Ta2Rh [I4/mcm] by ML-r2SCAN -> resistivity at 300 K 55 μΩ cm
Ti20MoPb8Au3 [R-3m] by ML-r2SCAN -> resistivity at 300 K 142 μΩ cm
TaBeAl [P63/mmc] by ML-r2SCAN -> resistivity at 300 K 14.0 μΩ cm
La4Mg5Fe3Sn5Ru3 [P4/mmm] by ML-PBEsol -> resistivity at 300 K 107 μΩ cm
Ti4Co4Se3S [Pbam] by ML-PBEsol + spin-orbit coupling -> resistivity at 300 K 147 μΩ cm
Sc2ZrIn [P4/mmm] by ML-r2SCAN -> resistivity at 300 K 46.1 μΩ cm
In5Ge3 [I4/mmm] by ML-r2SCAN -> resistivity at 300 K 25.2 μΩ cm
HoTaB4 [Pbam] by ML-PBEsol -> resistivity at 300 K 22.9 μΩ cm